Crystal & Space group & System & Method & Impurity solution energy relative to its pure element [eV] \\
\hline
Re (rhenium) & P6$_3$/mmc & single rhodium impurity atom & ML-r2SCAN & -0.47 \\
P (phosphorus) & Cmce & single selenium impurity atom & ML-r2SCAN+rVV10 & 0.46 \\
In & I4/mmm & dilute Rh solute & ML-r2SCAN & -0.12 \\
Ru & P63/mmc & dilute Cr solute & ML-r2SCAN & 0.19 \\
alpha-tungsten & - & single aluminum impurity atom & ML-r2SCAN & 0.02 \\
fcc platinum & - & single molybdenum impurity atom & ML-r2SCAN & -1.81 \\
Sn (tin) & I4$_1$/amd & single silver impurity atom & ML-r2SCAN & 0.42 \\